Properties predicted by machine learning for materials that may not exist

Calculations on CaSi on amorphous HfSiO4 with 2 O/nm² between them with ML-r2SCAN (remark: a learned potential made the glass; this method failed a lab check) yield an effective work function of 3.79 eV.
With ML-HSE06, we obtain for the (001) surface of Ba3CaSb2O9 (space group Cc) (from the bulk band edges) an ionization energy of 5.30 eV.
Calculations on BaZnSbTe₄ (space group No. 57) with ML-r2SCAN (remark: without LO-TO splitting) yield a highest phonon wavenumber at q = 0 (without LO–TO splitting) of 200 1/cm.
With ML-r2SCAN with HSE06's shift, we obtain for amorphous Zn33Sb7S34Ta26 (remark: a learned potential made the glass; this method failed a lab check) an estimated Tauc gap of 2.06 eV.